At the ML-r²SCAN shifted to the HSE06 gap level, boron subarsenide (B6As) (R3) shows an ideal solar conversion efficiency of a 0.5 micron thick PV cell without phonon-assisted absorption of 0.5 %. At the ML-r²SCAN shifted to the HSE06 gap level, CsRbGeO2S (C2/m) shows an ideal solar conversion efficiency of a 0.5 micron thick PV cell without phonon-assisted absorption of 0.0 %. At the ML-r²SCAN shifted to the HSE06 gap level, Sr2AlIn3F16 (P21/m) shows an ideal solar conversion efficiency of a 0.5 micron thick PV cell without phonon-assisted absorption of 0.0 %. According to ML-r²SCAN+rVV10 shifted to the HSE06 gap, Ge3SBr6Cl (P3m1) has an ideal solar conversion efficiency of a 0.5 micron thick PV cell without phonon-assisted absorption of 9.1 %.